Surrogate-model predictions

ML-estimated HSE06 run on zircon, ZrSiO4, nearest-neighbour configuration of Nb substituting for Si and one Te atom in place of a host O atom (remark: shallow levels aren't counted) finished: transition level for 0/-1 relative to the VBM = 5.28 eV
ML-estimated HSE06 run on rock-salt MgO, As on O's site next to N on O's site finished: binding energy (positive if they attract) (As_O(0) + N_O(0) → As_O–N_O(0)) = 1.29 eV
surrogate HSE06 hybrid DFT run on fluorite calcium difluoride, Cl interstitial neighboring a vanadium interstitial (remark: shallow levels aren't counted) finished: (2+/1+) charge transition level below the CBM = 6.13 eV
estimated r2SCAN run on Ga2O3 in C2/m, Te migration by the vacancy mechanism, β-phase, on O's site, paired with a vacancy of O, charge 0 finished: diffusion barrier = 3.83 eV
surrogate r2SCAN run on hexagonal La2O3, Cd substituting La and migrating via a La vacancy in the -4 charge state finished: kinetic barrier to long-range diffusion = 1.48 eV
ML-predicted HSE06 run on zinc-blende SiC, Al_Si substitution next to a Hf_C substitution finished: energy gain upon Al_Si(0) + Hf_C(+2) → Al_Si–Hf_C(+2) = 1.28 eV
surrogate HSE06 run on α-Al2O3 in R-3c, Li on Al's site next to Y on Al's site finished: reaction energy gain for Li_Al(-1) + Y_Al(0) → Li_Al–Y_Al(-1) = 0.53 eV
ML-estimated HSE06 run on monoclinic HfO2, lithium at a hafnium site paired with a titanium atom occupying a hafnium site (remark: shallow levels aren't counted) finished: -3/-4 level, VBM-referenced = 4.62 eV
ML-HSE06 run on hafnon (HfSiO4), Al on Si's site next to Zn on Hf's site finished: pair binding energy for a Fermi level at the valence band's top = 0.54 eV
estimated HSE06 run on cubic Sc2O3 in Ia-3, Na_Sc-W_Sc pair finished: complex binding energy for total charge +1 = 1.82 eV
estimated HSE06 run on cuprite Cu2O, 1NN complex of Cl substituting for O with a single Ti atom replacing Cu finished: E_B (neutral) = 1.52 eV
ML-predicted HSE06 run on monoclinic ZrO2 in P21/c, Be on the Zr sublattice directly beside one Sr atom in place of a host Zr atom (remark: shallow levels aren't counted) finished: ε(-2/-4) referenced to the valence band edge = 2.29 eV
surrogate HSE06 run on wurtzite AlN in P63mc, La substituting for Al as a nearest neighbour of Ti at a site normally held by Al finished: energy gain upon La_Al(0) + Ti_Al(+1) → La_Al–Ti_Al(+1) = 0.26 eV
surrogate r2SCAN run on GeO2, C_int, q = -2, α-quartz finished: migration energy = 1.95 eV
ML-predicted HSE06 run on hexagonal GaN, complex of Ca in place of one Ga atom and a Ti atom occupying a Ga site finished: binding energy when E_F lies at the valence band's top = 0.34 eV
ML-predicted HSE06 run on InGaZnO4 in P2/m, Ga on the Zn sublattice next to the Ag_Ga substitutional defect, an ordered alloy (remark: shallow levels aren't counted) finished: +1/0 charge-state transition energy above the VBM = 0.54 eV